1. Sn3In4Sb2Se3S9 [C2/c]: ML-r2SCAN+rVV10 shifted to the HSE06 gap estimated absorption threshold measured from the band-gap energy 0.21 eV
2. CuRb2Br2Cl2 [Cmmm]: ML-r2SCAN+rVV10 shifted to the HSE06 gap estimated absorption threshold measured from the band-gap energy 0.17 eV
3. LiCe2Mg2P4N3 [P-1]: ML-r2SCAN shifted to the HSE06 gap estimated absorption threshold measured from the band-gap energy 0.11 eV
4. CeLaO2Se [P3m1]: ML-r2SCAN shifted to the HSE06 gap estimated absorption threshold measured from the band-gap energy 0.08 eV
5. BiMg2Se3F [P-6m2]: ML-r2SCAN+rVV10 shifted to the HSE06 gap estimated absorption threshold measured from the band-gap energy 0.45 eV
6. Si16H22CdBr4O8 [P-1]: ML-r2SCAN+rVV10 shifted to the HSE06 gap estimated absorption threshold measured from the band-gap energy 0.09 eV
7. Nb2TbSbO9 [C2/c]: ML-r2SCAN shifted to the HSE06 gap (remark: 4f levels left out) estimated absorption threshold measured from the band-gap energy 0.22 eV
8. SnBe2F8 [C2/m]: ML-r2SCAN shifted to the HSE06 gap estimated absorption threshold measured from the band-gap energy 0.28 eV
9. TeSnNiO6 [C2/c]: ML-r2SCAN+U shifted to the HSE06 gap estimated absorption threshold measured from the band-gap energy 0.70 eV
10. GaCdMnS3 [Cm]: ML-r2SCAN shifted to the HSE06 gap estimated absorption threshold measured from the band-gap energy 0.18 eV
11. Ba2TiCr4NiSe8 [P-4]: ML-r2SCAN shifted to the HSE06 gap estimated absorption threshold measured from the band-gap energy 0.11 eV
12. Ca3TeO6 [R-3]: ML-r2SCAN shifted to the HSE06 gap estimated absorption threshold measured from the band-gap energy 0.57 eV